Estimated by a model fitted to DFT

Task: estimate the ML-r2SCAN result for interstitial Ga in charge state +1 in zinc-blende ZnTe.
Answer: migration enthalpy 0.99 eV

Task: estimate the surrogate r2SCAN result for interstitially diffusing Sn in charge state +1 in SiC in F-43m (3C).
Answer: hopping barrier for long-range diffusion 3.18 eV